According to ML-DFT (r2SCAN), Cu5Sm2Rb2Si2Sb4 (Pmma) has a reflectivity for light of wavelength 633 nm of 44.0 %. At the ML-DFT (r2SCAN) level, NbCa2Sb3 (niobium calcium antimonide) (P-3m1) shows a reflectivity for light of wavelength 633 nm of 37.8 %. According to ML-DFT (r2SCAN), TbRh3C (terbium rhodium carbide) (Pnma) has a reflectivity for light of wavelength 633 nm of 53.6 %. At the ML-DFT (r2SCAN) level, the Co-Ni-Ir compound Co4Ni2Ir3 (C2/m) shows a reflectivity for light of wavelength 633 nm of 68.2 %.